Within ML-HSE06, strontium bismuth oxide (Sr8Bi8O19) (Cm) is found to have an estimated SOC-corrected band gap of 1.1 eV. Within ML-r2SCAN+rVV10, the neutral S vacancy in copper sulfide (Cu2S3) (Pnma) (S-rich) is found to have an unrelaxed defect formation energy of 1.4 eV.